The (110) surface of ReOs2Ir (Cmcm) was studied in ML-r2SCAN, where its work function equals 4.89 eV. tetragonal AgIn5Se8 (001) on fcc Cu (110), coincidence cell 2 was studied in ML-r²SCAN+rVV10 (remark: this method failed a lab check), where its work of separation equals 1.37 J/m². Within ML-r2SCAN, amorphous Si46Pd41Al13 (remark: a learned potential made the glass) is found to have a formation energy of -0.27 eV/atom. Within ML-r²SCAN+rVV10, (La2O3)0.55(Ta2O5)0.117(SiO2)0.217(TiO2)0.117 glass (remark: a learned potential made the glass) is found to have a formation energy of -3.58 eV/atom. In2SrSe4 (C2/m) was studied in ML-r²SCANh, where its formation energy equals -1.17 eV per atom. the AgFe2O5B(201) surface (Pbam, no. 55) was studied in ML-r²SCAN+U, where its ionization energy equals 5.54 eV. cubic YZn (100) on cubic Ge (111) was studied in ML-r²SCAN+rVV10 (remark: this method failed a lab check), where its work of separation equals 2.78 J/m². Within ML-r2SCAN, the (010) facet of lithium aluminum copper germanide Li2AlCu9Ge (Pmmn, no. 59) is found to have a surface energy of 1.26 J/m². Within ML-HSE06, the rubidium thallium actinium oxide Rb3TlAc2O6 (C2/m, no. 12) is found to have an estimated band gap of 2.72 eV. Within ML-r2SCAN, the calcium scandium oxide CaSc3O5 (Cmcm, no. 63) is found to have a shear modulus of 95 GPa. Within ML-r²SCAN+U and HSE06, the rubidium chromium molybdenum oxide RbCrMo2O8 (P-3m1, no. 164) is found to have a static dielectric constant of 6.7. Within ML-r2SCAN, the (11-20) facet of radium gallium nitride Ra3GaN3 (P6_3/m, no. 176) is found to have a surface energy of 0.40 J/m². Within ML-r2SCAN, a dilute Zr solute in Al (Fm-3m) is found to have a heat of solution from its element of -1.31 eV. Ti2Ba7P4O21 (R-3m, no. 166) was studied in ML-HSE06, where its electronic permittivity equals 3.37. Within ML-r²SCAN with HSE06 band edges, the Li/AlN (0001) contact (remark: this method failed a lab check) is found to have an electron barrier of 1.92 eV. the interface between Pd (001) and ThO2 (110) was studied in ML-r²SCAN+rVV10 with HSE06 band edges, where its electron barrier equals 3.66 eV.